Estimates for ideal, clean interfaces

orthorhombic dicobalt silicide (100) deposited on cubic lanthanum antimonide (100) / ML-estimated r2SCAN+rVV10 / work per unit area to separate the interface into two free surfaces: 2.63 J m⁻²
Ibam Ti6Ge5(110) on P63/mmc Cr2AlC(0001) / ML-estimated r2SCAN+rVV10 / work per unit area to separate the interface into two free surfaces: 4.69 J m⁻²
I-42d AgInS2(110) on Cmcm DyCl3(010) / ML-estimated r2SCAN+rVV10 / work per unit area to separate the interface into two free surfaces: 0.22 J m⁻²
P6422 TaSi2(0001) on P6/mmm YCo5(11-21) / ML-estimated r2SCAN+rVV10 / work per unit area to separate the interface into two free surfaces: 4.39 J m⁻²
Cmce Ga(001) on P63/mmc AlTi4N3(0001) / ML-estimated r2SCAN+rVV10 / work per unit area to separate the interface into two free surfaces: 3.79 J m⁻²
iridium(111)/nickel disilicide (111) (fluorite type) / ML-estimated r2SCAN+rVV10 (remark: this method has passed no lab check, and failed one on pairs that react) / reversible work per unit area to separate the interface into two free surfaces: 4.25 J m⁻²
RuAl(110) on N-ended Ta2N(0001) (ε-Fe2N structure) / ML-estimated r2SCAN+rVV10 (remark: this method has passed no lab check, and failed one on pairs that react) / reversible work per unit area to separate the interface into two free surfaces: 2.86 J m⁻²
cubic VTc(100) deposited on cubic TiPtSn(100) / ML-estimated r2SCAN+rVV10 (remark: this method failed a lab check: work of separation) / work per unit area to separate the interface into two free surfaces: 3.36 J m⁻²
orthorhombic barium cerate (010) deposited on cubic gallium antimonide (110) / ML-estimated r2SCAN+rVV10 / work per unit area to separate the interface into two free surfaces: 0.64 J m⁻²
tetragonal Zr3Te(110) deposited on cubic MgAu(110) / ML-estimated r2SCAN+rVV10 / work per unit area to separate the interface into two free surfaces: 2.73 J m⁻²
cubic nickel(111) deposited on cubic sodium(111) / ML-estimated r2SCAN+rVV10 / work per unit area to separate the interface into two free surfaces: 1.51 J m⁻²
Pm-3m YZn(100) on Fm-3m Rh(110) / ML-estimated r2SCAN+rVV10 / work per unit area to separate the interface into two free surfaces: 4.95 J m⁻²